Within ML-r2SCAN+U shifted to the HSE06 gap, BaLaMnFe₃O₁₂ [No. 2] is found to have a direct absorption edge (α = 1 μm⁻¹) of 1.94 eV.
LiFeF₄ [No. 88] was studied in ML-r2SCAN shifted to the HSE06 gap, where its direct absorption edge (α = 1 μm⁻¹) equals 5.22 eV.
Within ML-r2SCAN+U shifted to the HSE06 gap, KLaFeWO₆ [No. 4] is found to have a direct absorption edge (α = 1 μm⁻¹) of 2.44 eV.
Within ML-r2SCAN+U shifted to the HSE06 gap, Co8O2(PtO6)(AsO4)2 [P21/c] is found to have a direct absorption edge (α = 1 μm⁻¹) of 3.04 eV.
LiFe(SeO₄)(OH) [No. 14] was studied in ML-r2SCAN+U shifted to the HSE06 gap, where its direct absorption edge (α = 1 μm⁻¹) equals 3.88 eV.
RbLa₉Mn₄O₂₄ [No. 87] was studied in ML-r2SCAN shifted to the HSE06 gap, where its direct absorption edge (α = 1 μm⁻¹) equals 1.60 eV.
Within ML-r2SCAN shifted to the HSE06 gap, Nb₄Ga₂Ni₄SnBi [No. 122] is found to have a direct absorption edge (α = 1 μm⁻¹) of 0.79 eV.
Within ML-r2SCAN shifted to the HSE06 gap + spin-orbit coupling, Cs₃Y(PO₄)₂ [No. 164] is found to have a direct absorption edge (α = 1 μm⁻¹) of 6.63 eV.